ML-r2SCAN predicts that MgPd<sub>6</sub>Si<sub>4</sub> (space group P-6m2, hexagonal) has an estimated band gap with SOC of 0.00 eV.

ML-r2SCAN gives Mg<sub>3</sub>TaPt<sub>4</sub> (space group P4/mmm, tetragonal) a real part of the dielectric function at 633 nm of -10.5.